Crystal & Space group & Case & Functional & Remark & Result \\
\hline
In₃ScSe₆ & R3 & - & ML-r2SCAN+rVV10 & - & isotopically pure average lattice thermal conductivity at 300 K (r2SCAN, BTE) 1.7 W/(m·K) \\
CaSr6Sn2 & P4/mmm & (112) surface & ML-RPBE & - & RPBE ΔE_ads(*H) -0.7 eV \\
CdAl2O4 & Cmcm & - & ML-r2SCAN & - & total (electronic + ionic) dielectric constant 16 \\
BaNi₂C₂O₆F₂ & Cmcm & fluorine-site vacancy & ML-r2SCAN with HSE06 band edges & further charges may be stable & transition level ε(0/-) measured from the VBM 4.9 eV \\
Al₀.₉₃₇₅In₀.₀₆₂₅Sb/In₀.₀₆₂₅Ga₀.₉₃₇₅As₀.₀₆₂₅P₀.₉₃₇₅ heterojunction on InP(001) & - & - & ML-HSE06 + SOC & this method failed a lab check & CBM of In₀.₀₆₂₅Ga₀.₉₃₇₅As₀.₀₆₂₅P₀.₉₃₇₅ relative to In₀.₀₆₂₅Al₀.₉₃₇₅Sb -0.4 eV \\
F-43m ZnSe(100) on Ima2 Sr2In2O5(100) & - & - & ML-r2SCAN+rVV10 with HSE06 band edges & - & VBM of ZnSe relative to Sr₂In₂O₅ 0.0 eV \\
Sr2AuP & Cmcm & - & ML-r2SCAN+rVV10 & - & shear elastic modulus 25 GPa \\
germanium(111)–nickel monosilicide interface & - & - & ML-r2SCAN with HSE06 band edges & this method failed a lab check & electron barrier height 0.6 eV \\
Au₂Cu₈MgCa₄ & P4₂/mcm & - & ML-r2SCAN & - & shear elastic modulus 25 GPa \\
In7AlAs8 & F-43m & - & ML-r2SCAN+rVV10 & - & orientation-averaged linear expansion coefficient α(300 K) 5 ppm/K \\
crystalline In3TiN4 on amorphous Al2O3 with 4.5 O/nm² between them & - & - & ML-r2SCAN & a learned potential made the glass & work of adhesion W_ad for rigid separation 3.1 J m⁻² \\
CoMn₃V₄ & Pmmm & - & ML-r2SCAN & - & shear elastic modulus 91 GPa \\
Al alloyed with O (T = 400 K) & - & - & ML-r2SCAN & - & free energy of grain boundary segregation -0.4 eV \\
Al₀.₃₁₂₅Ga₀.₆₈₇₅As₀.₅Sb₀.₅/In₀.₁₂₅Al₀.₆₂₅Ga₀.₂₅Sb heterojunction on GaSb(001) & - & - & ML-HSE06 + SOC & this method failed a lab check & CBM of In₀.₁₂₅Al₀.₆₂₅Ga₀.₂₅Sb relative to Al₀.₃₁₂₅Ga₀.₆₈₇₅As₀.₅Sb₀.₅ 0.6 eV \\
sodium antimony disulfide & C2/c & temp. 300 K & ML-r2SCAN & - & lattice thermal conductivity κ_l in the absence of isotopic disorder 1.3 W/(m·K) \\
Pt₈CoSe₈ & Pnma & migration of the selenium vacancy, path: the easiest & ML-r2SCAN on a learned potential's paths & - & migration barrier E_m 1.8 eV \\